YbSe2 in P4/nmm, no. 129 by ML-r2SCAN meta-GGA -> formation energy -1.57 eV per atom